Machine-learning estimates, not calculations

BaS(100) [Fm-3m] with a Ta<sub>2</sub>N(0001) [P-31m] overlayer by ML-predicted r2SCAN+rVV10 (remark: this method failed a lab check: work of separation) => work of separation 1.61 J/m²
anatase-type TiO<sub>2</sub>(101) covered by Fe(110) by ML-predicted r2SCAN+rVV10 (remark: this method failed a lab check: a work of adhesion's change between two substrates) => work of separation 1.5 J/m²
F-43m LiZnN(110) on P4/mbm KAlF4(001) by ML-predicted r2SCAN+rVV10 => work of separation 0.5 J/m²
Ni<sub>2</sub>Si(100) [Pnma] with a Ni<sub>3</sub>Si(110) [Pm-3m] overlayer by ML-predicted r2SCAN+rVV10 => work of separation 4.95 J/m²
Pnma ZrGe(001) on P21/m HfTe3(001) by ML-predicted r2SCAN+rVV10 => work of separation 0.98 J/m²
SnO2-ended BaSnO<sub>3</sub>(001) covered by CuZn(110) by ML-predicted r2SCAN+rVV10 (remark: this method failed a lab check: a work of adhesion's change between two substrates) => work of separation 1.51 J/m²
Sm(0001) [P6<sub>3</sub>/mmc] with a Cr<sub>5</sub>B<sub>3</sub>(101) [I4/mcm] overlayer by ML-predicted r2SCAN+rVV10 => work of separation 3.9 J/m²
Sr<sub>3</sub>Sn<sub>2</sub>O<sub>7</sub>(100) [Cmcm] with an Ag(110) [Fm-3m] overlayer by ML-predicted r2SCAN+rVV10 (remark: this method failed a lab check: work of separation) => work of separation 0.73 J/m²
In<sub>2</sub>Ge<sub>2</sub>O<sub>7</sub>(110) [C2/m] with a B<sub>13</sub>C<sub>2</sub>(0001) [R-3m] overlayer by ML-predicted r2SCAN+rVV10 (remark: this method failed a lab check: work of separation) => work of separation 3.13 J/m²
Fd-3m C(110) on I-42m Cu2CdSiTe4(110) by ML-predicted r2SCAN+rVV10 => work of separation 1.69 J/m²
Pnma Ni2Si(001) on Fm-3m Cs2PbCl6(100) by ML-predicted r2SCAN+rVV10 (remark: this method failed a lab check: work of separation) => work of separation 0.43 J/m²
Hf<sub>5</sub>Te<sub>4</sub>(110) [I4/m] with a Pd(110) [Fm-3m] overlayer by ML-predicted r2SCAN+rVV10 => work of separation 3.02 J/m²
CaMoO<sub>4</sub>(112) [I4<sub>1</sub>/a] with an Ag<sub>3</sub>AsS<sub>4</sub>(010) [Pmn2<sub>1</sub>] overlayer by ML-predicted r2SCAN+rVV10 => work of separation 0.5 J/m²
Ti<sub>5</sub>Si<sub>3</sub>(10-11) [P6<sub>3</sub>/mcm] with a ScSi(010) [Cmcm] overlayer by ML-predicted r2SCAN+rVV10 => work of separation 2.8 J/m²
TaTe<sub>4</sub>(100) [P4/mcc] with a LiTl(100) [Pm-3m] overlayer by ML-predicted r2SCAN+rVV10 => work of separation 1.24 J/m²
HfO<sub>2</sub>(001) [P4<sub>2</sub>/nmc] with a CoCr<sub>2</sub>O<sub>4</sub>(100) [Fd-3m] overlayer by ML-predicted r2SCAN+rVV10 => work of separation 2.38 J/m²
ZrTe<sub>3</sub>(001) [P2<sub>1</sub>/m] with a Cr<sub>2</sub>AlC(0001) [P6<sub>3</sub>/mmc] overlayer by ML-predicted r2SCAN+rVV10 => work of separation 1.92 J/m²
PbTiO<sub>3</sub>(100) [Pm-3m] with a LaCuO<sub>2</sub>(01-12) [R-3m] overlayer by ML-predicted r2SCAN+rVV10 => work of separation 1.65 J/m²
CaZn<sub>2</sub>As<sub>2</sub>(10-11) [P-3m1] with a MgI<sub>2</sub>(01-11) [P-3m1] overlayer by ML-predicted r2SCAN+rVV10 => work of separation 0.55 J/m²
Mo<sub>2</sub>N(100) [I4<sub>1</sub>/amd] with a Zr<sub>5</sub>Si<sub>3</sub>(10-10) [P6<sub>3</sub>/mcm] overlayer by ML-predicted r2SCAN+rVV10 => work of separation 3.59 J/m²
WN(10-10) [P-6m2] with an As(0001) [R-3m] overlayer by ML-predicted r2SCAN+rVV10 => work of separation 0.51 J/m²
ZnS(0001)A [P6<sub>3</sub>mc] with an Au(111) [Fm-3m] overlayer by ML-predicted r2SCAN+rVV10 (remark: this method failed a lab check: work of separation) => work of separation 1.06 J/m²
C2/c ZrMo2O8(001) on Fm-3m SrF2(110) by ML-predicted r2SCAN+rVV10 => work of separation 0.81 J/m²
K<sub>3</sub>Bi(10-10) [P6<sub>3</sub>/mmc] with a TmIn<sub>3</sub>(111) [Pm-3m] overlayer by ML-predicted r2SCAN+rVV10 (remark: this method failed a lab check: work of separation) => work of separation 0.7 J/m²